Neural-network predictions for possibly hypothetical materials

Within ML-r²SCAN+U, Ba$_3$Ra$_3$Tb$_4$Si$_{10}$O$_{30}$F$_4$ (space group C2/m) is found to have a compression modulus of 86 GPa.

Within ML-r²SCAN, amorphous SiMgScO$_x$N$_y$ (Si:Mg:Sc = 73:14:13, O:N = 60:40) (remark: a learned potential made the glass) is found to have an estimated band gap E$_g$ including band-tail states of 3.11 eV.

Within ML-r²SCANh, Bi$_2$TiO$_5$ (space group Cmc2$_1$) is found to have an optical dielectric constant of 4.78.

Cu$_5$Ge (space group P$\bar{6}$2m) was studied in ML-r²SCAN, where its ΔH$_f$ equals 0.03 eV per atom.

amorphous Si40Al31Hf29 oxynitride with 42% N was studied in ML-r²SCAN+rVV10 (remark: a learned potential made the glass), where its mass density equals 5.23 g/cm³.

Within ML-r²SCAN, a Ti$_4$BN$_2$(023) slab (space group Cmcm) is found to have a work function of 3.67 eV.

Within ML-r²SCAN+rVV10, amorphous Sn$_{0.17}$Ge$_{0.59}$Te$_{0.15}$Se$_{0.09}$ (remark: a learned potential made the glass) is found to have a mass density of 5.57 g/cm³.

ZnC$_8$O$_4$F$_4$·4H$_2$O (space group P$\bar{1}$) was studied in ML-r²SCAN+rVV10, where its estimated band gap E$_g$ equals 3.43 eV.